# Properties predicted by machine learning for materials that may not exist (not calculations)

We ran ML-DFT-r2SCAN on Mg6N9Sc4Y (120) [Pnnm, #58] and found that its specific surface energy is 1.45 J/m².
We ran ML-r²SCAN+rVV10 on Br5MgRbSr (11-1) [C2/c, #15] and found that its specific surface energy is 0.24 J/m².